Surrogate-model predictions

{"compound": "hexagonal Hf3Al3C5(0001) with a CaF2-type NiSi2(111) overlayer", "method": "ML-predicted r²SCAN+rVV10", "ideal work of separation [J/m²]": 2.7}
{"compound": "P4/nmm LaOF(001) on P63/mmc WS2(0001)", "method": "ML-predicted r²SCAN+rVV10", "ideal work of separation [J/m²]": 0.44}
{"compound": "tetragonal Ti2N(110) with a 3C-Ag(111) overlayer", "method": "ML-predicted r²SCAN+rVV10", "ideal work of separation [J/m²]": 2.77}
{"compound": "orthorhombic InGaN2(100) [wurtzite (11-20)] with a cubic ZnS(110) overlayer", "method": "ML-predicted r²SCAN+rVV10", "ideal work of separation [J/m²]": 0.95}
{"compound": "orthorhombic Zr3AlN(001) with a cubic Ca(111) overlayer", "method": "ML-predicted r²SCAN+rVV10", "ideal work of separation [J/m²]": 1.68}
{"compound": "rhombohedral KLaO2(10-14) with a bct In(110) overlayer", "method": "ML-predicted r²SCAN+rVV10", "remark": "this method failed a lab check: work of separation", "ideal work of separation [J/m²]": 0.6}
{"compound": "Fe(110)/Mo-terminated rhombohedral MoB2-type MoB2(0001) interface", "method": "ML-predicted r²SCAN+rVV10", "remark": "this method has passed no lab check, and failed one on pairs that react", "ideal work of separation [J/m²]": 5.14}
{"compound": "R32 Ni3Se2(10-11) on F-43m GaAs(100)", "method": "ML-predicted r²SCAN+rVV10", "remark": "this method failed a lab check: work of separation", "ideal work of separation [J/m²]": 0.7}